Within ML-r²SCAN, Cs2Ra2(CO3)3 in I213, cubic is found to have a largest thickness coupling k2 of 0.04 %. Bi4Zr3O12 in P1, triclinic was studied in ML-r2SCAN and HSE06, where its largest thickness coupling k2 equals 25.37 %. ZnAlBO4 in I-4, tetragonal was studied in ML-r²SCAN, where its largest thickness coupling k2 equals 0.64 %. Ga2TeS2 in I41md, tetragonal was studied in ML-r2SCAN+rVV10 and r2SCAN, where its largest thickness coupling k2 equals 0.35 %. Mg3Al2S6 in R3, rhombohedral was studied in ML-r²SCAN, where its largest thickness coupling k2 equals 1.97 %. Within ML-r²SCAN, MgRh2SnO6 in R3 is found to have a largest thickness coupling k2 of 0.64 %. Within ML-r2SCAN+U and HSE06, Cs3Ca2F7 in C2 is found to have a largest thickness coupling k2 of 0.48 %. CaGaON in Pca21, orthorhombic was studied in ML-r²SCAN, where its largest thickness coupling k2 equals 5.79 %. Within ML-r2SCAN+rVV10 and r2SCAN, P2Te2Se in R3m, rhombohedral is found to have a largest thickness coupling k2 of 11.21 %. TeS in P1, triclinic was studied in ML-r2SCAN+rVV10 and r2SCAN, where its largest thickness coupling k2 equals 35.14 %. ordered MgSi0.5Ge0.5P2 in I-4, tetragonal was studied in ML-r²SCAN, where its largest thickness coupling k2 equals 0.27 %. Sr2ScAlS5 in C2, monoclinic was studied in ML-r²SCAN, where its largest thickness coupling k2 equals 1.36 %.